Estimates from a network trained on simulations

crystal  symmetry  case  theory  remark  E_vac − E_VBM [eV]
TlCaLa5O10  P21/c  (11-1) surface  ML-r2SCAN meta-GGA  -  5.08
calcium bismuth telluride (CaBi₂Te₄)  No. 166  (0001) face  ML-r2SCAN meta-GGA  -  5.69
thallium manganese telluride (Tl₂MnTe₂)  No. 72  (110) face  ML-r2SCAN meta-GGA  -  4.29
hafnium oxide (HfO₂)  No. 59  (010) face  ML-r2SCAN meta-GGA  -  7.91
barium silver bromide (Ba₂AgBr₃)  No. 11  (102̄) face  ML-r2SCAN meta-GGA  -  3.92
GeCoO₂  No. 5  (102̄) face  ML-r2SCAN meta-GGA  -  4.97
Nd2ZrO5  C2/c  (11-2) surface  ML-r2SCAN meta-GGA  4f levels left out  5.93
half-Heusler HfNiPb  -  (210) face  ML-r2SCAN+rVV10  -  4.09
Sr₂Be₃N₃F  No. 64  (001) face  ML-r2SCAN meta-GGA  -  2.93
Y₃S₄Cl  No. 12  (100) face  ML-r2SCAN meta-GGA  -  6.33
spiroffite-type Co₂Te₃O₈  -  (100) face  ML-r2SCAN meta-GGA  -  4.86
Ba₂HoAsO₆  No. 225  (331) face  ML-r2SCAN meta-GGA  4f levels left out  4.79
calcium beryllium arsenide (Ca₂BeAs₂)  No. 62  (011) face  ML-r2SCAN+rVV10  -  3.20
barium mercury arsenide (BaHg₂As₂)  No. 62  (001) face  ML-r2SCAN meta-GGA  -  3.90
Ag2MoSe4  I-42m  (001) surface  ML-r2SCAN+rVV10  -  5.50
Lu₂GaO₃Cl₃  No. 11  (001) face  ML-r2SCAN meta-GGA  -  8.19
Cs3NbO4  P63mc  (21-30) surface  ML-r2SCAN meta-GGA  -  3.96
lithium thallium antimonide (Li₂TlSb)  No. 225  (100) face  ML-r2SCAN+rVV10  -  3.35
calcium tin nitride (CaSnN₂)  No. 166  (0001) face  ML-r2SCAN meta-GGA  -  2.61
potassium technetium oxide (KTcO₄)  No. 141  (001) face  ML-r2SCAN meta-GGA  -  7.93
NaGe  P212121  (120) surface  ML-r2SCAN meta-GGA  -  3.02
NaRhSe2  P-3m1  (01-13) surface  ML-r2SCAN+D4  -  4.41
radium thorium arsenide (RaThAs₂)  No. 166  (112̄0) face  ML-r2SCAN+rVV10  -  3.56
Cs₃RbGeSi₃  No. 218  (110) face  ML-r2SCAN meta-GGA  -  2.07